## Li$_{4}$NpCu$_{2}$Sn$_{2}$Se$_{7}$ [Pm]
ML-DFT-r2SCAN results
bulk modulus: 38 GPa

## BeFeSi$_{2}$P$_{4}$ [I$\bar{4}$2m]
ML-DFT-HSE06 results
estimated band gap: 1.5 eV

## Ca8YIn5Rh3 [P4/mmm], (111) surface
ML-DFT-r2SCAN results
work function: 3.1 eV

## tetragonal TiAlN$_{2}$(001) [rock salt (100)] deposited on cubic K$_{2}$Pt(111)
ML-r2SCAN+rVV10 with HSE06 band edges results
remark: this method failed a lab check
electron barrier: 0.0 eV